Approximate values from a learned model for materials that may not exist

Calculations on Bi1 Ge1 S2 (P3m1) with ML-HSE06 yield a predicted fundamental gap including spin–orbit effects of 0.01 eV.

With ML-r2SCAN, we obtain for Cu2 Na2 Pa1 S4 (C2/m) a predicted fundamental gap including spin–orbit effects of 0.33 eV.

Calculations on Hf1 N4 W2 (Pbcn) with ML-HSE06 yield a predicted fundamental gap including spin–orbit effects of 0.85 eV.

With ML-r2SCAN, we obtain for Au1 Mg1 P1 (Pnma) a predicted fundamental gap including spin–orbit effects of 0.00 eV.

With ML-r2SCAN, we obtain for Ca4 Rh1 Sn1 (C2/c) a predicted fundamental gap including spin–orbit effects of 0.00 eV.

With ML-HSE06, we obtain for Au9 Cu3 La3 Sb3 Y2 (P3m1) a predicted fundamental gap including spin–orbit effects of 0.01 eV.

With ML-HSE06, we obtain for As6 Be3 Si1 Sn2 (I4̄2d) a predicted fundamental gap including spin–orbit effects of 1.18 eV.

Calculations on Au3 Mn1 Pd16 Sb1 Ti1 (P4mm) with ML-r2SCAN yield a predicted fundamental gap including spin–orbit effects of 0.00 eV.

With ML-HSE06, we obtain for Ac2 Cs3 La1 O6 (C2/m) a predicted fundamental gap including spin–orbit effects of 3.69 eV.

With ML-r2SCAN, we obtain for B4 Ba2 Ir3 Pt1 Rh1 (Pmmn) a predicted fundamental gap including spin–orbit effects of 0.00 eV.

With ML-r2SCAN, we obtain for Mn1 Rh5 Zn4 (P4/mmm) a predicted fundamental gap including spin–orbit effects of 0.00 eV.

With ML-HSE06, we obtain for C2 K1 Lu1 O6 (C2/c) a predicted fundamental gap including spin–orbit effects of 6.44 eV.